triclinic C21H19I3O4 (P1, #1) by ML-r2SCAN+rVV10 shifted to the HSE06 gap → refractive index at long wavelengths 1.9
Cs2HgI5Br (I4mm) by ML-r2SCAN+rVV10 shifted to the HSE06 gap → refractive index at long wavelengths 2.4
KHg2InBr4 (P1) by ML-r2SCAN+rVV10 shifted to the HSE06 gap → refractive index at long wavelengths 2.2
rhombohedral MgZrAs2Se6 (R-3m, #166) by ML-r2SCAN+rVV10 shifted to the HSE06 gap → refractive index at long wavelengths 3.8
trigonal Ba3Mg2H2P4 (P-3m1, #164) by ML-r2SCAN shifted to the HSE06 gap → refractive index at long wavelengths 2.7
trigonal LaPtPaO6 (lanthanum platinum protactinium oxide) (P312, #149) by ML-r2SCAN shifted to the HSE06 gap → refractive index at long wavelengths 2.2
orthorhombic Ca2CdAsP (Cmc2_1, #36) by ML-r2SCAN+rVV10 shifted to the HSE06 gap → refractive index at long wavelengths 2.9
orthorhombic SbF5 (Pnma, #62) by ML-r2SCAN+rVV10 shifted to the HSE06 gap → refractive index at long wavelengths 1.46